Within ML-r2SCAN+rVV10, TbInZrS5 [No. 2] is found to have a formation energy of -1.63 eV/atom.

cubic MgRh2O4 (100)/tetragonal Sn (100) was studied in ML-r2SCAN+rVV10 (remark: this method failed a lab check), where its work per unit area to separate the interface into two free surfaces equals 2.66 J/m^2.

Within ML-r2SCAN, a dilute Al solute in Ni [Fm-3m] is found to have an E_sol relative to the pure solute element of -1.50 eV.

Al2Nb6P3S6 [No. 189] was studied in ML-r2SCAN, where its formation energy equals -1.12 eV/atom.

HfPd3 on diamond(110) was studied in ML-r2SCAN with HSE06 band edges (remark: this method failed a lab check), where its n-type SBH equals 4.23 eV.

Within ML-r2SCAN, a neutral O monovacancy (V_O) in yttrium niobate (YNbO4) [No. 15] (O-rich) is found to have a ΔEf of 6.13 eV.

amorphous Ca0.9Mg0.1O1 on GaN was studied in ML-r2SCAN with hybrid band edges (remark: a learned potential made the glass; this method failed a lab check), where its electron tunneling barrier equals 1.04 eV.

A (110)-oriented surface of strontium disulfide (SrS2) [No. 140] was studied in ML-r2SCAN, where its surface energy σ equals 0.66 J/m^2.

Within ML-r2SCAN on a learned potential's paths, O vacancy migration in germanium dioxide (GeO2) [No. 136] (ion charge: -2, path: the easiest) is found to have a migration energy ΔEm of 1.76 eV.

Within ML-r2SCAN, the (10-1) surface of Ac5NSe4 [C2/m] is found to have a work function Φ of 2.14 eV.

ZnCaCuS3 [No. 63] was studied in ML-r2SCAN, where its formation energy equals -1.10 eV/atom.

the (0001) Mn2Cd3 surface [No. 166] was studied in ML-PBEsol, where its work function Φ equals 4.22 eV.